Surrogate-model predictions

surrogate r²SCAN+rVV10 run on Yb(111) [Fm-3m]/SrSe(100) [Fm-3m] (remark: this method failed a lab check: work of separation) finished: work of separation = 0.76 J/m²